Estimated by a model fitted to DFT

estimated HSE06 predicts that vacancy-assisted Sn on Ca sites (with V_Ca) carrying total charge -2 in fluorite CaF2 has an energy barrier for diffusion (excluding formation) of 1.96 eV.
estimated r2SCAN gives zinc migration by the vacancy mechanism in SiC [P63mc] (4H, on Si's site, paired with a vacancy of Si, charge -4) an energy barrier for diffusion (excluding formation) of 3.46 eV.